According to ML-DFT-r2SCAN, Bi4PS6SbY6 (space group P63/mmc) has an absorption cross section per unit volume of a small sphere in water from 700 to 1350 nm of 8.9 μm²/μm³.
At the ML-DFT-r2SCAN level, Al3Cr2La (space group C2/m) shows a lowest volume plasmon energy Ep of 14.2 eV.
At the ML-r2SCAN+rVV10 level, Cl2H (space group C2/m) shows a cohesive energy per atom with spin-orbit coupling (SOC) of 2.02 eV per atom.
At the ML-r2SCAN+rVV10 level, the (010) surface of Ca3OSb4 (space group P21/c) shows an estimated electronic band gap of the surface of 0.33 eV.
According to ML-DFT-r2SCAN, BeCdMgP6Zn2 (space group P-1) has a phonon free energy at 200 K of 31.1 meV atom⁻¹.
At the ML-HSE06+D3 level, Cl3IrTe6 (space group R-3c) shows a magnetic moment of 0.000 Bohr magnetons per atom.
According to ML-r2SCAN+rVV10, Tl (0001) bonded to fluorite-type ThO2 (110) (remark: this method failed a lab check) has a work of adhesion (capped at twice the metal surface energy) of 0.65 J/m².
According to ML-r2SCAN+rVV10 shifted to the HSE06 gap, H9I3N8O2Te (space group P21) has an absorption threshold for vertical transitions at α = 1 μm⁻¹ of 2.70 eV.
At the ML-DFT-HSE06 level, LiO3PbRb (space group P21/m) shows an estimated direct band gap with SOC of 2.76 eV.
According to ML-r2SCAN+U, CoErO6Se (space group R3m) (at 300 K) has a 100 × κC/(κP + κC) of 2.2.
At the ML-r2SCAN+rVV10 level, Ac3Ba3S2Se3Te (space group P21/c) shows a cohesive energy of 5.21 eV per atom.
According to ML-r2SCAN+rVV10, Pnma CaZrO3(001) on R-3m CuRhO2(10-11), fit 2 has an interface dipole barrier of -0.98 eV.
At the ML-r2SCAN+SOC level, KAsO3 (potassium metaarsenate) (space group Pnma) shows a magnitude of the valence-band spin splitting of 0.00 meV.
According to ML-DFT-r2SCAN, FeGe3Ni4Sc2 (space group P-4m2) has an imaginary part of the dielectric constant due to interband transitions at 1.5 eV of 22.0.
According to ML-DFT-r2SCAN, Na3TaO4 (sodium orthotantalate) (space group I4/mmm) has a cohesive energy per atom with spin-orbit coupling (SOC) of 5.23 eV per atom.
According to ML-DFT-HSE06, CaNiO6Ti2 (space group C2/c) has a Δn of 0.085.
At the ML-r2SCAN+SOC level, Br3O2Rb7 (space group I4/mmm) shows an electronic band gap at the r2SCAN+SOC level of 0.91 eV.
At the ML-r2SCAN+rVV10 shifted to the HSE06 gap level, La2AgInSe5 (space group Cmc21) shows a birefringence Δn at 589 nm of 0.135.
According to ML-r2SCAN shifted to the HSE06 gap, B3GeNO8Pb3 (space group P21/c) has an absorption threshold for vertical transitions at α = 1 μm⁻¹ of 4.21 eV.
According to ML-DFT-r2SCAN, Zn6Sn3Ge3Te3As14 (space group C2/c) has a strongest infrared line wavenumber of 208 1/cm.
At the ML-r2SCAN+rVV10 level, Ca2HgTe3 (space group Immm) shows a mh* (DOS) of 1.44 m_0.
According to ML-r2SCAN shifted to the HSE06 gap, As3Bi4O36Pu6Tl9 (space group P-3m1) has an estimated E_onset − Eg of 0.148 eV.
At the ML-DFT-HSE06 level, the S_Mg defect in AlMgNa2RbS5 (space group Cmcm) (remark: further charges may be stable) shows a transition level ε(-1/0) measured down from the CBM of 1.70 eV.
At the ML-DFT-r2SCAN level, CoLa2S5Sr (space group I4/mcm) (at 300 K) shows a phonon frequency below which 90% of the heat is carried of 136 1/cm.
According to ML-r2SCAN shifted to the HSE06 gap, AlB3Ca2GaO8 (space group Pbcm) has a birefringence Δn at 589 nm of 0.118.
At the ML-DFT-r2SCAN level, Mg3N6Ti2Zr (space group C2/m) shows a ∂Eg/∂p of -6 meV/GPa.
According to ML-r2SCAN shifted to the HSE06 gap, NiS14Sn2Y6 (space group P3) has a n (E ∥ c, λ = 589 nm) of 2.68.
At the ML-r2SCAN with HSE06 band edges level, the Vac_P defect in ZnSiP2 (zinc silicon phosphide) (space group I-42d) (in the growth that favours it most) (remark: further charges may be stable) shows a defect formation energy at the valence band maximum (q = -1) of 3.76 eV.
According to ML-r2SCAN+rVV10, TaTe6Zr2 (space group Cm) has an average sound speed v_avg of 1.86 km s⁻¹.
According to ML-r2SCAN+rVV10, In3S6Sc (space group P-31c) (at 300 K) has a c-axis lattice thermal conductivity of 1.81 W/(m K).
According to ML-r2SCAN+rVV10, K2Mg2PSb (space group P4mm) has a mh* (∥ c) of 15.2 m_0.
At the ML-DFT-r2SCAN level, the (201) surface of RaVN2 (space group Cmce) shows a directionally averaged tensile surface stress of 0.32 N/m.